Formula  Space group  Case  Method  Diffusion barrier [eV]
tetragonal Mg$_2$ZrNi  P4mm, tetragonal  Zr diffusion via vacancies, path: the easiest  ML-r2SCAN on a learned potential's paths  0.99